orthorhombic palladium platinum boride (Pd2PtB) (Imm2) by ML-r²SCAN → plasma frequency 5.6 eV